Machine-learning estimates, not calculations

Compound, Symmetry, System, Theory, Result
IGZO, #10, "nearest-neighbor P_Zn–Hf_In pair, ordered alloy structure", ML-estimated HSE06, binding energy Eb (positive if bound) for EF at midgap -0.57 eV
ceria (CeO2), -, nearest-neighbor Ni_i–Cr_i pair, estimated HSE06, binding energy Eb (positive if bound) for Cr_i^{1+} + Ni_i^{1+} -> (Cr_i–Ni_i)^{2+} 0.52 eV
zinc-blende SiGe, -, "nearest-neighbor H_i–C_i pair, ordered alloy structure", ML-predicted HSE06, binding energy Eb (positive if bound) for C_i^{0} + H_i^{0} -> (C_i–H_i)^{0} 1.99 eV
α-quartz silica, #154, complex formed by interstitial vanadium and a Sn-on-Si substitution, surrogate HSE06, binding energy Eb (positive if bound) for Sn_Si^{0} + vanadium_i^{1+} -> (Sn_Si–vanadium_i)^{1+} 0.97 eV